Estimates for ideal, clean interfaces

Zn(0001) deposited on CdTe(111)B by ML-r2SCAN+rVV10 (remark: this method failed a lab check: work of separation) -> W_sep 0.63 J/m²
VB2(10-12) deposited on CaMg2As2(10-11) by ML-r2SCAN+rVV10 (remark: this method failed a lab check: work of separation) -> W_sep 1.65 J/m²
α-MoB-structured WB(112) with a Ce(001) overlayer by ML-r2SCAN+rVV10 (remark: this method has passed no lab check, and failed one on pairs that react) -> W_sep 3.6 J/m²
PdCoO2(01-12) deposited on GaS(0001) by ML-r2SCAN+rVV10 (remark: this method failed a lab check: work of separation) -> W_sep 0.53 J/m²
TmIn3(100) deposited on PrOI(001) by ML-r2SCAN+rVV10 (remark: this method failed a lab check: work of separation) -> W_sep 0.36 J/m²
Au(100) deposited on MgH2(100) by ML-r2SCAN+rVV10 (remark: this method failed a lab check: work of separation) -> W_sep 1.55 J/m²
MgBr2(0001) deposited on AgAuF4(112) by ML-r2SCAN+rVV10 -> W_sep 0.2 J/m²
NdZn(110) deposited on SrP(10-10) by ML-r2SCAN+rVV10 (remark: this method failed a lab check: work of separation) -> W_sep 1.55 J/m²